{"formula": "triclinic HfK2TeO6", "sg": "P1", "xc": "ML-r2SCAN shifted to the HSE06 gap", "efficiency of an ideal solar cell 0.5 μm thick by direct absorption [%]": 0}
{"formula": "monoclinic InLa3O6", "sg": "P21/c", "xc": "ML-r2SCAN shifted to the HSE06 gap", "efficiency of an ideal solar cell 0.5 μm thick by direct absorption [%]": 0}
{"formula": "CaAgBiF6", "sg": "P42nm", "xc": "ML-r2SCAN shifted to the HSE06 gap", "efficiency of an ideal solar cell 0.5 μm thick by direct absorption [%]": 0}
{"formula": "tetragonal Tl2CaGeTe2S2", "sg": "I-42m", "xc": "ML-r2SCAN+rVV10 shifted to the HSE06 gap", "efficiency of an ideal solar cell 0.5 μm thick by direct absorption [%]": 17}
{"formula": "monoclinic C12H12CoN4Se4", "sg": "C2/c", "xc": "ML-r2SCAN+rVV10 shifted to the HSE06 gap", "efficiency of an ideal solar cell 0.5 μm thick by direct absorption [%]": 12}
{"formula": "orthorhombic Ga4NdKS8", "sg": "Fddd", "xc": "ML-r2SCAN shifted to the HSE06 gap", "efficiency of an ideal solar cell 0.5 μm thick by direct absorption [%]": 1}
{"formula": "rhombohedral In7Te10", "sg": "R32", "xc": "ML-r2SCAN+rVV10 shifted to the HSE06 gap", "efficiency of an ideal solar cell 0.5 μm thick by direct absorption [%]": 24}
{"formula": "rhombohedral Ba6CdHfB6O18", "sg": "R-3", "xc": "ML-r2SCAN shifted to the HSE06 gap", "efficiency of an ideal solar cell 0.5 μm thick by direct absorption [%]": 0}
{"formula": "monoclinic NiMn2HfCs4C2", "sg": "P21/c", "xc": "ML-r2SCAN shifted to the HSE06 gap", "efficiency of an ideal solar cell 0.5 μm thick by direct absorption [%]": 22}
{"formula": "orthorhombic CaCsRb2Cl5", "sg": "Cmcm", "xc": "ML-r2SCAN+rVV10 shifted to the HSE06 gap", "efficiency of an ideal solar cell 0.5 μm thick by direct absorption [%]": 0}
{"formula": "triclinic SrNbB2O6", "sg": "P-1", "xc": "ML-r2SCAN shifted to the HSE06 gap", "efficiency of an ideal solar cell 0.5 μm thick by direct absorption [%]": 13}
{"formula": "triclinic Hg2PrK4Br4Cl6F", "sg": "P1", "xc": "ML-r2SCAN+rVV10 shifted to the HSE06 gap", "efficiency of an ideal solar cell 0.5 μm thick by direct absorption [%]": 0}